Compound	Symmetry	Functional	Remark	Result
CoTiPt$_{2}$	No. 123	ML-r2SCAN meta-GGA	-	shear modulus 124 GPa
monoclinic ScNbO$_{4}$(010) on top of orthorhombic Ba$_{5}$Sb$_{4}$(001)	-	ML-r²SCAN+rVV10	this method failed a lab check	work of separation W$_{sep}$ 0.78 J m-2
amorphous SiO$_{2}$-CaO-B$_{2}$O$_{3}$ (22.7 mol% CaO and 8.1 mol% B$_{2}$O$_{3}$, balance SiO$_{2}$)	-	ML-r²SCAN+rVV10	a learned potential made the glass	ρ 2.43 g/cm3
Sc$_{5}$Si$_{3}$–Si(001) interface, with segregated Pd	-	ML-r²SCAN with HSE06 band edges	this method failed a lab check	Schottky barrier height for electrons 0.26 eV
BaGe$_{2}$	No. 131	ML-r2SCAN meta-GGA	-	shear modulus 22.6 GPa
HgTe/In$_{0.3125}$Al$_{0.625}$Ga$_{0.0625}$Sb heterojunction on GaAs(001)	-	ML-HSE06 + spin-orbit coupling	this method failed a lab check	ΔE$_{v}$ (HgTe relative to In$_{0.3125}$Al$_{0.625}$Ga$_{0.0625}$Sb) 0.05 eV
Sc$_{3}$Al$_{2}$Se$_{6}$ (001) surface	No. 12	ML-r²SCAN+rVV10	-	γ$_{surf}$ 0.42 J m-2
PtGe–ZnS(110) interface	-	ML-r2SCAN meta-GGA	-	interfacial energy 1.19 J m-2
Tl(0001) on B-ended YB2(0001) (aluminium diboride structure)	-	ML-r²SCAN+rVV10	this method failed a lab check	work of separation W$_{sep}$ 2.09 J m-2
Ag$_{2}$InGaTe$_{4}$ (110) surface	No. 82	an ML model of the study of adsorption in HSE06 (starting from r²SCAN's structures)	-	HSE06-calculated hydrogen adsorption energy ΔE_H 0.39 eV
In$_{0.9375}$Al$_{0.0625}$As$_{0.875}$Sb$_{0.125}$/Ga$_{0.75}$Al$_{0.25}$Sb heterojunction on InAs(001)	-	ML-HSE06 + spin-orbit coupling	this method failed a lab check	ΔE$_{v}$ (In$_{0.9375}$Al$_{0.0625}$As$_{0.875}$Sb$_{0.125}$ relative to Al$_{0.25}$Ga$_{0.75}$Sb) -0.39 eV
PbBiO(PO4)	P-1	ML-r2SCAN meta-GGA	-	estimated E$_{gap}$ 3.85 eV